Machine-learning estimates, not calculations

Calculations on Be on Zr's site next to interstitial Cr in monoclinic ZrO2 (P21/c) with ML-hybrid DFT (HSE06) yield a binding energy of the complex (energy released on pairing) for Fermi level at the host's own trapped hole's level of 0.88 eV.

With estimated hybrid DFT (HSE06), we obtain for the In_Hf–Br_O center in monoclinic HfO2 (remark: shallow levels aren't counted) a (0/2-) thermodynamic transition level above the valence band edge of 5.3 eV.

Calculations on the Y_In–N_O center in cubic In2O3 with surrogate hybrid DFT (HSE06) yield a binding energy of the complex (energy released on pairing) for (N_O-Y_In)^{••} from N_O^{••} + Y_In^{×} of 0.11 eV.

Calculations on F on N's site next to Si on N's site in wurtzite GaN (P63mc) with ML-predicted hybrid DFT (HSE06) (remark: shallow levels aren't counted) yield a (2+/1+) thermodynamic transition level below the conduction band edge of 2.64 eV.

Calculations on the Te_N–Re_Si center in β-Si3N4 (#176) with surrogate hybrid DFT (HSE06) (remark: shallow levels aren't counted) yield a (1+/0) thermodynamic transition level above the valence band edge of 3.16 eV.

With ML-predicted hybrid DFT (HSE06), we obtain for B on Si's site next to Zn on Si's site in Si2N2O (Cmc21) a binding energy of the complex (energy released on pairing) for (B_Si-Zn_Si)^{×} from B_Si^{×} + Zn_Si^{×} of 1 eV.

With ML-estimated hybrid DFT (HSE06), we obtain for the O_i–Pt_Si center in 4H-SiC (#186) (remark: shallow levels aren't counted) a (2+/1+) thermodynamic transition level above the valence band edge of 0 eV.

Calculations on the Cl_i–C_Al center in AlN with ML-predicted hybrid DFT (HSE06) yield a binding energy of the complex (energy released on pairing) for (C_Al-Cl_i)^{×} from C_Al^{•} + Cl_i′ of 2.93 eV.

With surrogate hybrid DFT (HSE06), we obtain for interstitial Li next to interstitial Ni in C (Fd-3m) a binding energy of the complex (energy released on pairing) for (Li_i-Ni_i)^{×} from Li_i^{×} + Ni_i^{×} of 2.31 eV.

With estimated hybrid DFT (HSE06), we obtain for Ti on Ge's site next to interstitial Ni in diamond-cubic Ge (Fd-3m) a binding energy of the complex (energy released on pairing) for EF at the CBM of 0.19 eV.

With ML-predicted hybrid DFT (HSE06), we obtain for N hopping between interstitial positions in rutile SnO2 (charge state -1) a migration barrier of 1.68 eV.

Calculations on the V_La–Sc_La center in rhombohedral LaAlO3 (#167) with estimated hybrid DFT (HSE06) (remark: shallow levels aren't counted) yield a (2+/1+) thermodynamic transition level above the valence band edge of 0.19 eV.